These calculated values have been blurred a little, so none is exact.

According to approximate DFT-HSE06, the complex binding energy (> 0 is attractive) for (Ge_{Al}–Nᵢ)²⁻ formed from Ge_{Al}¹⁻ + Nᵢ¹⁻ for Ge on Al's site next to interstitial N in wurtzite AlN (P63mc) equals about 1.50 eV.
With exchange and correlation described by approximate PBE0, the complex binding energy (> 0 is attractive) for (S_{O}–v_{Ga})⁵⁺ formed from S_{O}⁴⁺ + v_{Ga}¹⁺ for the S_{O}–v_{Ga} center in β-gallium oxide (C2/m) (remark: S_O–v_Ga(+5) may not be converged; S_O–v_Ga can rearrange into a lower defect; S_O(+4) may not be converged; the host may rearrange around S_O(+4); v_Ga(+1) can rearrange into a lower defect; the host may rearrange around v_Ga(+1); v_Ga can rearrange into a lower defect) is about 7.51 eV.
Within approximate DFT-HSE06, the complex binding energy (> 0 is attractive) for (O_{N}–P_{Si})²⁺ formed from O_{N}¹⁺ + P_{Si}¹⁺ for O on N's site next to P on Si's site in β-Si3N4 (P63/m) comes to about -1.1 eV.
Q: What is the approximate DFT-r2SCAN complex binding energy (> 0 is attractive) for (Hᵢ–Oᵢ)¹⁻ formed from Hᵢ¹⁺ + Oᵢ²⁻ for the Hᵢ–Oᵢ center in monoclinic ordered Hf₀.₅Zr₀.₅O₂ (Pc, ordered alloy phase)? A: 0.76 eV.
What does approximate DFT-HSE06 give for the complex binding energy (> 0 is attractive) for n-type limit, E_F = E_c of the S_{O}–Si_{Zn} center in wurtzite zinc oxide (P6₃mc)? about -0.7 eV.
In the case of the v_{In}–Hᵢ center in monoclinic InGaZnO₄ (IGZO) (P2/m, ordered alloy phase), the complex binding energy (> 0 is attractive) for E_F = E_v + E_g/2 from approximate DFT-HSE06 is about 2.64 eV.
The approximate DFT-r2SCAN value of the complex binding energy (> 0 is attractive) for (Li_{Mg}–Ti_{Mg})⁰ formed from Li_{Mg}¹⁻ + Ti_{Mg}¹⁺ for the Li_{Mg}–Ti_{Mg} center in rock-salt magnesium oxide is 0.43 eV.
Result for the C_{Si}–Hᵢ center in beta-silicon nitride, approximate DFT-r2SCAN level, complex binding energy (> 0 is attractive) for (C_{Si}–Hᵢ)³⁻ formed from C_{Si}²⁻ + Hᵢ¹⁻: 1.70 eV.
Method: approximate DFT-r2SCAN; property: complex binding energy (> 0 is attractive) for (Si_{Hf}–Liᵢ)¹⁺ formed from Si_{Hf}⁰ + Liᵢ¹⁺; structure: Si on Hf's site next to interstitial Li in monoclinic HfO2 (P21/c); value: about 1.00 eV.
The complex binding energy (> 0 is attractive) for (Ga_{In}–Zn_{In})¹⁺ formed from Ga_{In}⁰ + Zn_{In}¹⁺ for Ga on In's site next to Zn on In's site in bixbyite In2O3 (Ia-3) (remark: the host may rearrange around Ga_In–Zn_In(+1); the host may rearrange around Zn_In(+1)), according to approximate PBE0, is about -0.06 eV.
With the approximate DFT-HSE06 functional, the complex binding energy (> 0 is attractive) for (Ge_{La}–N_{O})⁸⁺ formed from Ge_{La}¹⁺ + N_{O}⁷⁺ for Ge on La's site next to N on O's site in hexagonal La2O3 (P-3m1) (remark: Ge_La–N_O(+8) may not be converged; the host may rearrange around N_O(+7); N_O(+7) may not be converged) works out to 0.2 eV.
The value we adopt for the approximate DFT-HSE06 complex binding energy (> 0 is attractive) for (v_{Si}–Oᵢ)¹⁻ formed from v_{Si}¹⁻ + Oᵢ⁰ of a vacancy of Si next to interstitial O in β-Si3N4 (P63/m) (remark: v_Si–O_i(-1) can rearrange into a lower defect; v_Si–O_i can rearrange into a lower defect; v_Si can rearrange into a lower defect) is 2.5 eV.
For a system consisting of the Zn_{Sn}–Zn_{Sn} center in cassiterite (tin dioxide) (remark: the host may rearrange around Zn_Sn–Zn_Sn(0)), the approximate PBE0 complex binding energy (> 0 is attractive) for (Zn_{Sn}–Zn_{Sn})⁰ formed from Zn_{Sn}⁰ + Zn_{Sn}⁰ is about 1.75 eV.
This section concerns the N_{O}–N_{O} center in cuprite cuprous oxide, whose complex binding energy (> 0 is attractive) for p-type limit, E_F = E_v in approximate DFT-HSE06 is 0.57 eV.
The approximate PBE0 number for the complex binding energy (> 0 is attractive) for (O_{N}–Nᵢ)²⁺ formed from O_{N}¹⁺ + Nᵢ¹⁺ of O on N's site next to interstitial N in wurtzite AlN (P63mc) (remark: O_N–N_i(+2) is lower with its parts further apart; the host may rearrange around O_N–N_i(+2)) is -1.14 eV.
For the Hf_{In}–W_{In} center in monoclinic InGaZnO₄ (IGZO) (P2/m, ordered alloy phase), we find the approximate PBE0 complex binding energy (> 0 is attractive) for (Hf_{In}–W_{In})²⁺ formed from Hf_{In}¹⁺ + W_{In}¹⁺ to be -0.19 eV.
In approximate DFT-r2SCAN, the complex binding energy (> 0 is attractive) for (La_{Sr}–Na_{Sr})⁰ formed from La_{Sr}¹⁺ + Na_{Sr}¹⁻ associated with the La_{Sr}–Na_{Sr} center in antiferrodistortive strontium titanate (remark: sensitive to the host's soft mode; the perfect host can distort, which the reference lacks) is 0.0 eV.
For the Hf_{Si}–v_{Si} center in β-silicon nitride (remark: Hf_Si–v_Si(0) can rearrange into a lower defect; the host may rearrange around Hf_Si–v_Si(0); Hf_Si–v_Si can rearrange into a lower defect; v_Si can rearrange into a lower defect), we find the approximate DFT-HSE06 complex binding energy (> 0 is attractive) for (Hf_{Si}–v_{Si})⁰ formed from Hf_{Si}⁰ + v_{Si}⁰ to be about 1.99 eV.
